Estimated by a model fitted to DFT

monoclinic HfO2, Si on O's site next to interstitial F
functional: estimated HSE06
remark: shallow levels aren't counted
charge transition level (0/-1) below the conduction band minimum: 2.42 eV